## Mg1 O8 Sr1 W2 (space group No. 148), at 300 K
ML-r²SCAN+U results
isotope-pure lattice thermal conductivity (LTC): 1.3 W/(m·K)

## U2Ru6B (space group Fm-3m)
ML-r²SCAN results
enthalpy of formation: -0.4 eV per atom

## SrTiO3(100)/cubic GaN(111)A heterojunction, lattice match 2
ML-r²SCAN+rVV10 with HSE06 band edges results
band offset VBM(SrTiO3) − VBM(GaN): -0.6 eV

## Bi1 Mn1 O6 Sr1 Ta1 (space group No. 4)
ML-r²SCAN results
shear modulus of elasticity: 56 GPa

## I1 P1 Zn2 (space group No. 122)
ML-r²SCAN results
Tr(κL)/3 of the isotopically pure material at room temperature (BTE, r2SCAN functional): 1.1 W/(m·K)

## glassy Sb34Ga23S43
ML-r²SCAN+D3 results
remark: a learned potential made the glass
estimated E_gap (excl. tail states): 1.4 eV

## Ni(001)/LiTaO3(10−10) (lithium niobate structure) interface
ML-r²SCAN+rVV10 with HSE06 band edges results
φBn: 1.5 eV

## Li2 Nb1 (space group No. 194), (10-10)-oriented surface
ML-r²SCAN results
H adsorption energy (r2SCAN): -0.9 eV